# ML estimates for possibly hypothetical materials (not first-principles results)

compound; symmetry; functional; result
a-Ga22Si15Te18S45; -; an ML model of a learned potential; density (d) 3.22 g/cc
ZnAl₃SiN₅; No. 17; ML-r2SCAN; mh* 1.90 m_0